Ti2VIr (Ama2) by ML-r²SCAN -> plasma frequency 2.76 eV
Fe2CoPd2 (I4/mmm) by ML-r²SCAN -> plasma frequency 6.30 eV
CdPt5Sr4 (C2/m) by ML-r²SCAN -> plasma frequency 3.11 eV
Ta9V6Ni3Ir2Rh4 (Pmm2) by ML-r²SCAN -> plasma frequency 2.58 eV
Al3ZnRh4 (I4/mmm) by ML-r²SCAN -> plasma frequency 5.17 eV
MoFeSb (F-43m) by ML-r²SCAN -> plasma frequency 3.14 eV
NbGe8 (I4/mmm) by ML-r²SCAN -> plasma frequency 5.26 eV
PtTi5Pd6 (Cmmm) by ML-r²SCAN -> plasma frequency 3.62 eV